# Output of a DFT surrogate for possibly hypothetical materials (not simulated directly)

Within ML-r2SCAN meta-GGA, Rb2HfW3O12 (R-3m, no. 166) (for T = 300 K) is found to have an isotope-pure lattice thermal conductivity (LTC) of 1.96 W/m-K.
a solid solution of germanium in cobalt at a temperature of 400 K was studied in ML-r2SCAN meta-GGA, where its intergranular segregation free energy equals -0.34 eV.
Rh16Ni7Ge (Cm) was studied in ML-r2SCAN meta-GGA, where its ΔEf equals -0.01 eV atom⁻¹.
the Na4Ga4Te7Se4(10-1) surface (C2/m, no. 12) was studied in ML-r2SCAN meta-GGA, where its ionization potential (IP) equals 5.11 eV.